Calculated results with some random noise added

hafnium oxide in Pca21, H_i-N_O
functional: approximate HSE
Ec − ε(4+/2+): 4.36 eV